β-(Al₀.₆₂₅Ga₀.₃₇₅)₂O₃/β-AlYO₃ interface on β-Al₀.₅Ga₁.₅O₃(001) by an ML model of a dielectric-dependent hybrid + SOC (remark: this method failed a lab check) → conduction band offset ΔEc (positive if lower in β-Al₁.₂₅Ga₀.₇₅O₃) 0.9 eV